# Surrogate-model predictions for materials that may not exist

When amorphous Co6Se94 is calculated with ML-r2SCAN with HSE06's shift (remark: a learned potential made the glass; this method failed a lab check), the predicted optical band gap Eg from the Tauc plot is 1.41 eV. We ran ML-r2SCAN with HSE06's shift on amorphous Nb46Al21N17La16 oxynitride with 6% N (remark: a learned potential made the glass; this method failed a lab check) and found that its predicted optical band gap Eg from the Tauc plot is 4.01 eV. When amorphous WO₃-doped ZrO₂ (10 mol% WO₃) is calculated with ML-r2SCAN with HSE06's shift (remark: a learned potential made the glass; this method failed a lab check), the predicted optical band gap Eg from the Tauc plot is 4.38 eV. When amorphous Si0.56Zn0.24Y0.2O0.696N0.643 is calculated with ML-r2SCAN with HSE06's shift (remark: a learned potential made the glass; this method failed a lab check), the predicted optical band gap Eg from the Tauc plot is 4.18 eV. We ran ML-r2SCAN with HSE06's shift on amorphous Zn35In32Se33 (at.%) (remark: a learned potential made the glass; this method failed a lab check) and found that its predicted optical band gap Eg from the Tauc plot is 0.90 eV. We ran ML-r2SCAN with HSE06's shift on amorphous Ge30Sb6Se64 (at.%) (remark: a learned potential made the glass; this method failed a lab check) and found that its predicted optical band gap Eg from the Tauc plot is 1.52 eV. When amorphous Ge35As14Se51 is calculated with ML-r2SCAN with HSE06's shift (remark: a learned potential made the glass; this method failed a lab check), the predicted optical band gap Eg from the Tauc plot is 1.18 eV. We ran ML-r2SCAN with HSE06's shift on amorphous Si0.53Mg0.39B0.08O1.455N0.077 (remark: a learned potential made the glass; this method failed a lab check) and found that its predicted optical band gap Eg from the Tauc plot is 5.98 eV. When amorphous Al48Ba29Hf23 oxide is calculated with ML-r2SCAN with HSE06's shift (remark: a learned potential made the glass; this method failed a lab check), the predicted optical band gap Eg from the Tauc plot is 5.53 eV. When amorphous (La2O3)0.227(SiO2)0.417(ZrO2)0.356 is calculated with ML-r2SCAN with HSE06's shift (remark: a learned potential made the glass; this method failed a lab check), the predicted optical band gap Eg from the Tauc plot is 5.63 eV. We ran ML-r2SCAN with HSE06's shift on amorphous Ge34Te23Se43 (at.%) (remark: a learned potential made the glass; this method failed a lab check) and found that its predicted optical band gap Eg from the Tauc plot is 0.94 eV. We ran ML-r2SCAN with HSE06's shift on amorphous Ta92Co8 oxide (remark: a learned potential made the glass; this method failed a lab check) and found that its predicted optical band gap Eg from the Tauc plot is 4.59 eV. We ran ML-r2SCAN with HSE06's shift on amorphous Lu2O3 (remark: a learned potential made the glass; this method failed a lab check) and found that its predicted optical band gap Eg from the Tauc plot is 4.93 eV. When amorphous Si0.51B0.49O1.577N0.119 is calculated with ML-r2SCAN with HSE06's shift (remark: a learned potential made the glass; this method failed a lab check), the predicted optical band gap Eg from the Tauc plot is 6.61 eV. We ran ML-r2SCAN with HSE06's shift on amorphous (B2O3)0.234(Al2O3)0.226(SrO)0.35(SiO2)0.19 (remark: a learned potential made the glass; this method failed a lab check) and found that its predicted optical band gap Eg from the Tauc plot is 6.31 eV. When amorphous (SiO2)0.87(SrO)0.13 is calculated with ML-r2SCAN with HSE06's shift (remark: a learned potential made the glass; this method failed a lab check), the predicted optical band gap Eg from the Tauc plot is 6.85 eV. When amorphous Sb23As26Se51 is calculated with ML-r2SCAN with HSE06's shift (remark: a learned potential made the glass; this method failed a lab check), the predicted optical band gap Eg from the Tauc plot is 1.28 eV. We ran ML-r2SCAN with HSE06's shift on amorphous (HfO2)0.611(B2O3)0.278(La2O3)0.111 (remark: a learned potential made the glass; this method failed a lab check) and found that its predicted optical band gap Eg from the Tauc plot is 5.93 eV. We ran ML-r2SCAN with HSE06's shift on amorphous Al5P63S32 (remark: a learned potential made the glass; this method failed a lab check) and found that its predicted optical band gap Eg from the Tauc plot is 1.89 eV. When amorphous Ga85B15 (at.%) is calculated with ML-r2SCAN with HSE06's shift (remark: a learned potential made the glass; this method failed a lab check), the predicted optical band gap Eg from the Tauc plot is 1.44 eV. When amorphous Bi49Ta32Zr19 oxide is calculated with ML-r2SCAN with HSE06's shift (remark: a learned potential made the glass; this method failed a lab check), the predicted optical band gap Eg from the Tauc plot is 3.86 eV. When amorphous (SnO2)0.778(In2O3)0.081(WO3)0.141 is calculated with ML-r2SCAN with HSE06's shift (remark: a learned potential made the glass; this method failed a lab check), the predicted optical band gap Eg from the Tauc plot is 2.95 eV. When amorphous Si69Ca15Ni12Y4 oxynitride with 17% N is calculated with ML-r2SCAN with HSE06's shift (remark: a learned potential made the glass; this method failed a lab check), the predicted optical band gap Eg from the Tauc plot is 4.95 eV. When amorphous (La2O3)0.46(SrO)0.54 is calculated with ML-r2SCAN with HSE06's shift (remark: a learned potential made the glass; this method failed a lab check), the predicted optical band gap Eg from the Tauc plot is 4.46 eV. We ran ML-r2SCAN with HSE06's shift on amorphous (In2O3)0.316(SnO2)0.408(SiO2)0.171(ZnO)0.105 (remark: a learned potential made the glass; this method failed a lab check) and found that its predicted optical band gap Eg from the Tauc plot is 2.46 eV. We ran ML-r2SCAN with HSE06's shift on amorphous MgO/Bi₂O₃/B₂O₃-doped TeO₂ (11.2 mol% MgO, 6.7 mol% Bi₂O₃ and 5 mol% B₂O₃) (remark: a learned potential made the glass; this method failed a lab check) and found that its predicted optical band gap Eg from the Tauc plot is 3.67 eV. When amorphous Ti0.54Zr0.46O1.333N0.444 is calculated with ML-r2SCAN with HSE06's shift (remark: a learned potential made the glass; this method failed a lab check), the predicted optical band gap Eg from the Tauc plot is 3.29 eV. We ran ML-r2SCAN with HSE06's shift on amorphous Zr0.5Si0.41Sc0.09O0.782N0.782 (remark: a learned potential made the glass; this method failed a lab check) and found that its predicted optical band gap Eg from the Tauc plot is 3.48 eV. We ran ML-r2SCAN with HSE06's shift on amorphous (Ta2O5)0.408(HfO2)0.408(ZrO2)0.183 (remark: a learned potential made the glass; this method failed a lab check) and found that its predicted optical band gap Eg from the Tauc plot is 4.78 eV. When amorphous (WO3)0.864(Ta2O5)0.136 is calculated with ML-r2SCAN with HSE06's shift (remark: a learned potential made the glass; this method failed a lab check), the predicted optical band gap Eg from the Tauc plot is 3.99 eV. We ran ML-r2SCAN with HSE06's shift on amorphous In8Ge36Se56 (at.%) (remark: a learned potential made the glass; this method failed a lab check) and found that its predicted optical band gap Eg from the Tauc plot is 1.09 eV. When amorphous Sb25W75 is calculated with ML-r2SCAN with HSE06's shift (remark: a learned potential made the glass; this method failed a lab check), the predicted optical band gap Eg from the Tauc plot is 2.41 eV.